Estimated by a model fitted to DFT

According to ML-estimated r2SCAN+rVV10, MgTe₂ (100) with an InTaO₄ (111̄) overlayer has a work of separation of 0.78 J/m².

At the ML-estimated r2SCAN+rVV10 level, Fm-3m Pd(110) on R-3m RbLaS2(10-14) (remark: this method failed a lab check: work of separation) shows a work of separation of 1.49 J/m².

According to ML-estimated r2SCAN+rVV10, C2/m Pt3Si(11-1) on I4/mmm VNi3(112) has a work of separation of 4.42 J/m².

According to ML-estimated r2SCAN+rVV10, Cr(110) on In2O3(11−20) (corundum structure) (remark: this method failed a lab check: a work of adhesion's change between two substrates) has a work of separation of 3.43 J/m².

At the ML-estimated r2SCAN+rVV10 level, P-62m TaN(11-20) on P4/mmm NbIr(110) shows a work of separation of 3.84 J/m².

At the ML-estimated r2SCAN+rVV10 level, Hf₃Si₂ (111) with an Ag₃Sn (021) overlayer shows a work of separation of 2.8 J/m².

According to ML-estimated r2SCAN+rVV10, Fm-3m Th(111) on P63/mmc Mg(0001) has a work of separation of 1.65 J/m².

According to ML-estimated r2SCAN+rVV10, NbO (110) with a Ta₂C (011̄1) overlayer has a work of separation of 2.17 J/m².